NdGaSO6 (space group P-31c), V_{O}^{0}, O-rich
functional: ML-r²SCAN+U
defect formation enthalpy ΔH_f: 3.63 eV

YMg intermetallic (space group I41/amd), V_{Y}^{0}, Y-rich
functional: ML-DFT-r2SCAN
defect formation enthalpy ΔH_f: 1.89 eV

Mg5Au4Ge (space group C2/m), neutral Mg vacancy, Mg-rich
functional: ML-DFT-r2SCAN
defect formation enthalpy ΔH_f: 1.07 eV

Ga9Ge3Te4AsSe2 (space group C2), V_{Se}^{0}, Se-rich
functional: ML-r²SCAN+rVV10
defect formation enthalpy ΔH_f: 3.23 eV